amorphous La₂O₃–HfO₂–SiO₂–TeO₂ (29 mol% La₂O₃, 50.3 mol% HfO₂, 10.3 mol% SiO₂, 10.3 mol% TeO₂) was studied in ML-r2SCAN with HSE06's shift (remark: a learned potential made the glass; this method failed a lab check), where its estimated Tauc-plot optical bandgap equals 4.62 eV.

Sc₂S₅O₁₃ [R3] was studied in ML-r2SCAN+rVV10, where its average electron effective mass equals 7.4 m0.

Within ML-r2SCAN+rVV10, Mo(110) on NiSi2(111) (fluorite structure) (remark: this method failed a lab check) is found to have a work of separation of 3.90 J/m2.

Within ML-r2SCAN+rVV10, Al(111) on CaTiO3(001) (orthorhombic perovskite structure) (remark: this method failed a lab check) is found to have a work of separation of 1.20 J/m2.

the Pd₂Si–InGaAs₂(110) interface was studied in ML-DFT (r2SCAN), where its interface energy per unit area equals 0.85 J/m2.

Within ML-r2SCAN+U+rVV10, the (-111) surface of CsSn2MoF8 [P-1] (from the bulk band edges) is found to have an ionisation energy of 5.69 eV.

the junction between InAlAs (In fraction 0.375) and InAlP (In fraction 0.8125) grown on InP(001) was studied in ML-HSE06+SOC (remark: this method failed a lab check), where its VBO (In₀.₃₇₅Al₀.₆₂₅As relative to In₀.₈₁₂₅Al₀.₁₈₇₅P) equals 0.21 eV.

Within ML-DFT (r2SCAN), the (0001) surface of K4Dy3BiSe8 [R-3m] is found to have a surface energy γ of 0.47 J/m2.

C26H31N3O6 [P1] was studied in ML-r2SCAN+rVV10, where its average electron effective mass equals 10.7 m0.

Within ML-DFT (r2SCAN), FeGe on InAlAs2(110) is found to have an interface energy per unit area of 1.53 J/m2.

PaOCl3 [C2/m] was studied in ML-hybrid DFT (HSE06), where its estimated band gap Eg equals 3.95 eV.

BaLa2HfN4 [Cmcm] was studied in ML-DFT (r2SCAN), where its estimated band gap Eg equals 1.26 eV.

C₆H₄N₃NaO₃S (100) [P2₁/c] was studied in ML-DFT (r2SCAN), where its ionisation energy equals 5.82 eV.

amorphous HfO₂–Al₂O₃–TiO₂ (88.3 mol% HfO₂, 6.4 mol% Al₂O₃, 5.3 mol% TiO₂) was studied in ML-DFT (r2SCAN) (remark: a learned potential made the glass), where its static dielectric constant ε0 equals 18.4.

Li₂YPuO₆ [R-3] was studied in ML-DFT (r2SCAN) (remark: without LO-TO splitting), where its highest phonon wavenumber at q = 0 (without LO–TO splitting) equals 750 cm⁻¹.

LuBiO₄ (010) [C2/c] (from the bulk band edges) was studied in ML-DFT (r2SCAN), where its ionisation energy equals 7.91 eV.

Within an ML model of the study of a defect (r2SCAN, against HSE06's band edges), hydrogen at an interstitial site (Hᵢ) in YNbO₄ [Pmm2] (remark: further charges may be stable) is found to have a defect formation energy (DFE) with EF at the center of the band gap, under defect-favoring growth conditions of 0.38 eV.

Cc Ga2Se3(010) on I4/mmm Bi2O2Se(103) was studied in ML-r2SCAN+rVV10 with HSE06 band edges, where its VBO (Ga₂Se₃ relative to Bi₂O₂Se) equals 0.43 eV.

AlFeCN₃ [P6₃/mmc] was studied in ML-r2SCAN and HSE06, where its static dielectric constant ε0 equals 12.5.

Within ML-DFT (r2SCAN), Sn₁₀P₅S₈O₁₂ (10-11) [R-3m] is found to have a WF of 5.08 eV.

a film of P-3m1 SrMg₂Bi₂(0001) on F-43m InP(100), lattice match 2 was studied in ML-r2SCAN+rVV10 with HSE06 band edges, where its VBO (SrMg₂Bi₂ relative to InP) equals 0.88 eV.

Sr₂SmVO₆ [Fm-3m] was studied in ML-hybrid DFT (HSE06), where its electronic contribution to the dielectric constant equals 4.80.

Within ML-r2SCAN+U, Ca₄MgCo₅As₂O₁₇ [P-1] is found to have an E_form of -2.05 eV/atom.

Within an ML model of the study of adsorption in HSE06 (starting from r2SCAN's structures), BeO (110) [F-43m] is found to have a ΔE_S* (HSE06) of 1.22 eV.

Within ML-r2SCAN+D4, LiHf₂Co₂SeS₇ [C2] is found to have a bulk modulus B0 of 42.2 GPa.

Ba₇ZnCu₁₄Au₇ [P-3m1] was studied in ML-DFT (r2SCAN), where its ρ(300 K) equals 32.5 μΩ·cm.

a film of P4₁2₁2 SiO₂(100) on C2/c ZrMo₂O₈(001) was studied in ML-r2SCAN+rVV10 with HSE06 band edges, where its VBO (SiO₂ relative to ZrMo₂O₈) equals -0.17 eV.

Within ML-DFT (r2SCAN), the Ca₅Au₃–BAs(001) interface is found to have an interface energy per unit area of -0.62 J/m2.

Within ML-DFT (r2SCAN), MgSnNP (101) [I2₁2₁2₁] is found to have a surface energy γ of 1.22 J/m2.

Within ML-DFT (r2SCAN), Ba₄Ag₂Au₅ [P2/m] is found to have a plasma frequency of 3.20 eV.

1L SnSe in contact with Cr(100) was studied in ML-r2SCAN+rVV10, where its energy per unit area to separate the interface into unrelaxed slabs equals 4.53 J/m2.

1L WS₂ in contact with NbSe₂ was studied in ML-r2SCAN+rVV10 with HSE06 band edges (remark: this method failed a lab check), where its electron barrier height equals 1.75 eV.